Machine-learning estimates, not calculations

crystal; theory; remark; W_sep [J m-2]
Fm-3m YB12(110) on C2/c Nb2O5(100); estimated r²SCAN+rVV10; this method failed a lab check: work of separation; 2.07
cubic ZrRu (110) grown on orthorhombic LaRh (010); estimated r²SCAN+rVV10; -; 2.28
α-W (100) grown on cubic V₃Sb (100); estimated r²SCAN+rVV10; -; 5.56
AlB2-type ThNi₂ (10-11) grown on L12 NbRh₃ (100); estimated r²SCAN+rVV10; -; 4.15
P63/mmc ScTe(10-13) on P-3m1 HfTe2(0001); estimated r²SCAN+rVV10; -; 0.89
hexagonal LaCu₂ (10-10) grown on β-Mg₂Si (110); estimated r²SCAN+rVV10; this method failed a lab check: work of separation; 2.3
Fm-3m TaC(100) on Fdd2 Y3Ge5(011); estimated r²SCAN+rVV10; -; 1.48
cubic TiW (111) [bcc (111)] grown on fluorite-type PrH₂ (110); estimated r²SCAN+rVV10; -; 2.47
Zn (0001)/MgF₂ (101); estimated r²SCAN+rVV10; this method failed a lab check: a work of adhesion's change between two substrates; 0.31
Fm-3m Fe3Si(100) on P4/mmm FeNi(001); estimated r²SCAN+rVV10; -; 5.34
cubic PtSn₂ (110) grown on hexagonal NbSe₂ (0001); estimated r²SCAN+rVV10; -; 0.65
orthorhombic BaZnF₄ (010) grown on cubic GeTe (100); estimated r²SCAN+rVV10; -; 0.33
cubic NaBr (100) grown on β-YSF (10-10); estimated r²SCAN+rVV10; -; 0.19
cubic HoTe (100) grown on hexagonal Li₃As (10-11); estimated r²SCAN+rVV10; this method failed a lab check: work of separation; 0.95
TiSi₂ (010) [Cmcm] grown on hexagonal NbN (10-11); estimated r²SCAN+rVV10; -; 3.58
hexagonal TiSe (10-10) grown on rhombohedral RbSmO₂ (10-11); estimated r²SCAN+rVV10; this method failed a lab check: work of separation; 0.46
hexagonal NbSi₂ (10-10) grown on trigonal BeF₂ (01-11); estimated r²SCAN+rVV10; this method failed a lab check: work of separation; 1.2
AuCu3-type TmIn₃ (100) grown on orthorhombic Ag₃Sn (001); estimated r²SCAN+rVV10; -; 1.72
tetragonal BaHI (001) grown on tetragonal SrMoO₄ (001); estimated r²SCAN+rVV10; -; 0.24
trigonal HfTe₂ (0001) grown on hexagonal perovskite Ba₅Nb₄O₁₅ (0001); estimated r²SCAN+rVV10; this method failed a lab check: work of separation; 0.36
cubic AlAs (110) grown on orthorhombic LaCrO₃ (001); estimated r²SCAN+rVV10; -; 2.16
rhombohedral Ba₂NF (01-12) grown on orthorhombic CaSO₄ (100); estimated r²SCAN+rVV10; -; 0.44
face-centered cubic Ni (110) grown on monoclinic TaSe₃ (10-2); estimated r²SCAN+rVV10; -; 2.28
C15 YRh₂ (110) grown on tetragonal Zr₅Te₄ (110); estimated r²SCAN+rVV10; -; 2.2